Formula & Symmetry & Method & Electron band mass [m_e] \\
\hline
Sr2MgWO6 & P-1 & ML-r²SCAN & 1.41 \\
Tl$_{2}$Cu$_{2}$P$_{2}$Se$_{6}$ & C2/m & ML-r2SCAN+rVV10 & 0.40 \\
K5RbTe3 & C2/c & ML-r2SCAN+rVV10 & 0.31 \\
LaNbO4 & P-3 & ML-r²SCAN & 3.6 \\